These calculated values have been blurred a little, so none is exact

- polar orthorhombic HfO2, substitutional N on the O site next to the Ta_Hf substitutional defect: approximate HSE06 (remark: some electrons of N_O–Ta_Hf(-3) may be the host's own; some electrons of N_O–Ta_Hf(-4) may be the host's own) (-3/-4) level measured from the valence band maximum 5.7 eV
- α-quartz SiO2, B at a site normally held by Si paired with a single Ga atom replacing Si at nearest-neighbour distance: approximate HSE06 -1/-2 thermodynamic level (from VBM) 3.47 eV
- 4H-SiC, nearest-neighbor pair of sulfur replacing a carbon atom and boron in place of one carbon atom: approximate HSE06 transition level above valence band (0/-1) 3.2 eV
- alpha-Al2O3 [R-3c], C_Al-C_O pair: approximate HSE06 (remark: a level of C_Al–C_O may be missing) ε(+3/0) referenced to the valence band edge 3.02 eV
- Hf0.5Zr0.5O2 in hafnia's polar orthorhombic form, with Hf and Zr in alternate (001) planes, N at a site normally held by O in the first coordination shell of Si at a site normally held by Hf: approximate HSE06 (remark: N_O–Si_Hf(+5) has rearranged away from the named sites; N_O–Si_Hf(+5) may not be converged; N_O–Si_Hf(+4) has rearranged away from the named sites) E(+5/+4) − E_VBM 1.32 eV
- monoclinic ZrO2, Cl atom occupying an O site paired with a V_O vacancy: approximate HSE06 location of ε(+2/+1) above the valence band edge 4.37 eV
- crystalline InGaZnO4, with Ga and Zn ordered in rows, tungsten atom occupying an indium site paired with a fluorine atom at an interstitial site: approximate HSE06 transition level above valence band (+2/+1) 2.3 eV